Estimated by a model fitted to DFT

{"compound": "4H-silicon carbide", "system": "F_C–O_Si complex", "method": "ML-estimated HSE06", "binding energy of the complex ((F_C–O_Si) (q = +1) formed from F_C (q = +1) + O_Si (q = 0), positive = bound) [eV]": 3.15}
{"compound": "α-quartz germanium dioxide", "space_group": "P3121, No. 152", "system": "Fe_Ge–Na_i complex", "method": "surrogate HSE06", "remark": "shallow levels aren't counted", "donor level (+/0) above E_v [eV]": 2.17}
{"compound": "gallium nitride", "system": "Ag_Ga–In_Ga complex", "method": "ML-estimated HSE06", "binding energy of the complex ((Ag_Ga–In_Ga) (q = +1) formed from Ag_Ga (q = +1) + In_Ga (q = 0), positive = bound) [eV]": -0.02}
{"compound": "wurtzite BeO", "space_group": "P63mc", "system": "Ca on Be's site next to a vacancy of O", "method": "estimated HSE06", "binding energy of the complex (p-type limit, E_F = E_v, positive = bound) [eV]": 2.04}
{"compound": "cadmium telluride", "system": "As_Te–Y_Cd complex", "method": "surrogate HSE06", "binding energy of the complex (E_F = E_v + E_g/2, positive = bound) [eV]": 0.56}
{"compound": "θ-alumina", "space_group": "C2/m, No. 12", "system": "migration of the Ta_Al–V_Al pair, doubly negative", "method": "estimated r2SCAN", "migration barrier [eV]": 2.73}
{"compound": "polar orthorhombic hafnium oxide", "space_group": "Pca21, No. 29", "system": "migration of the B_Hf–V_Hf pair, net charge -5", "method": "estimated r2SCAN", "migration barrier [eV]": 2.12}
{"compound": "rhombohedral lanthanum aluminate", "space_group": "R-3c, No. 167", "system": "diffusion of interstitial N, triply positive", "method": "ML-estimated r2SCAN", "migration barrier [eV]": 0.91}
{"compound": "GaP", "space_group": "F-43m", "system": "Ru migration by the interstitial mechanism, zinc-blende, charge +1", "method": "ML-predicted r2SCAN", "migration barrier [eV]": 0.93}
{"compound": "quartz (silica)", "space_group": "P3221, No. 154", "system": "Ca_Si–P_Si complex", "method": "estimated HSE06", "binding energy of the complex ((Ca_Si–P_Si) (q = +1) formed from Ca_Si (q = 0) + P_Si (q = +1), positive = bound) [eV]": 1.13}
{"compound": "boron nitride", "space_group": "F-43m, No. 216", "system": "Cu_i–O_i complex", "method": "ML-predicted HSE06", "binding energy of the complex (neutral pair from neutral constituents, positive = bound) [eV]": 2.17}
{"compound": "bixbyite indium oxide", "space_group": "Ia-3, No. 206", "system": "diffusion of interstitial Mn, singly positive", "method": "ML-HSE06", "migration barrier [eV]": 0.83}